formula  symmetry  system  theory  remark  result
ordered AgAlSe0.5Te1.5  C2, No. 5  Y dopant on an Al site  ML-r²SCAN with HSE06 band edges  further charges may be stable  E(-/0) - E_VBM 2.00 eV
P2_13 OsSi(100)/F-43m CuI(110) junction, lattice match 2  -  -  ML-r²SCAN+rVV10 with HSE06 band edges  -  ΔE_v (OsSi relative to CuI) 0.66 eV
La3TeO6Cl3  P63/m  (10-12) surface, from the bulk band edges  ML-DFT-r2SCAN  -  ionisation energy 6.90 eV
Cd3(SeO3)2Cl2  C2/m, No. 12  -  ML-DFT-r2SCAN  -  effective mass of holes 3.5 m₀
CaY4AgAlBi  Fmmm, No. 69  (101) slab  ML-DFT-r2SCAN  -  γ_surf 0.96 J/m^2
amorphous Si–Al–Ta–O (17.7 at.% Si, 10.6 at.% Al, 5.8 at.% Ta and 65.9 at.% O)  -  -  ML-DFT-r2SCAN  a learned potential made the glass  energy of formation (E_form) -2.96 eV/atom
Ag3In on 4H-SiC(000-1)  -  -  ML-r²SCAN with HSE06 band edges  this method failed a lab check  n-type SBH 2.75 eV
Rh(111) on a B2O3(01−11) substrate  -  -  ML-r²SCAN+rVV10 with HSE06 band edges  -  n-type SBH 3.61 eV
Ir(111) on a WO3(−101) substrate  -  -  ML-r²SCAN+rVV10 with HSE06 band edges  -  n-type SBH 0.08 eV
Hf6Fe9Ni3Sn8Pt2  I-43m, No. 217  -  ML-DFT-r2SCAN  -  formation enthalpy -0.29 eV/atom
BaTeO3  P63cm  (11-20) surface  ML-DFT-r2SCAN  -  ionisation energy 5.31 eV
AlN(000-1) contacted by MgCu2  -  -  ML-r²SCAN with HSE06 band edges  this method failed a lab check  n-type SBH 2.35 eV
Y2Ga  P6_3/mmc, No. 194  neutral Ga vacancy, μ_Ga at the Ga-rich limit  ML-DFT-PBEsol  -  E_f 2.55 eV
ordered Zn0.125Cd0.875CuS2  I-4m2, No. 119  -  ML-DFT-r2SCAN  -  predicted bandgap energy 0.00 eV
PdGeO3  Cmc2_1, No. 36  -  ML-r²SCAN+rVV10  -  electron effective mass 1.53 m₀
KSrI3  Cmcm, No. 63  -  ML-r²SCAN+rVV10  -  compression modulus 16.0 GPa
NaDy3  P-3m1  -  ML-r²SCAN+rVV10, quasi-harmonic to first order  -  direction-averaged linear expansion coefficient α_L(300 K) computed with the r2SCAN functional 15.7 ppm/K
Mn2Ti3Ga2N3  I4/mmm  -  ML-DFT-r2SCAN  -  plasma energy 3.01 eV
CsCuBrCl  Cmcm, No. 63  (100) slab, from the bulk band edges  ML-r²SCAN+rVV10  -  ionisation energy 4.03 eV
amorphous Mg–Ta–B–O (17.1 at.% Mg, 13.3 at.% Ta, 7.6 at.% B and 61.9 at.% O)  -  -  ML-r²SCAN with HSE06's shift  a learned potential made the glass; this method failed a lab check  predicted E_Tauc 5.07 eV
ML α-In2Se3 (octahedral In down) on an Os(0001) electrode  -  -  ML-r²SCAN+rVV10 with HSE06 band edges  this method failed a lab check  n-type SBH -0.21 eV
molybdenum sulfoselenide (MoSeS)  P6_3mc, No. 186  Br dopant on a Se site  ML-r²SCAN+rVV10 with HSE06 band edges  further charges may be stable  E(-/0) - E_VBM 1.36 eV
SiGe (Ge content 96.875%)/SiGe (Ge content 31.25%) heterostructure, coherently strained to (001)-oriented Si0.375Ge0.625  -  -  ML-HSE06 with spin–orbit coupling  this method failed a lab check  ΔE_v (Si0.03125Ge0.96875 relative to Si0.6875Ge0.3125) 0.54 eV
amorphous La67Ga33  -  -  ML-DFT-r2SCAN  a learned potential made the glass  static dielectric constant 21.3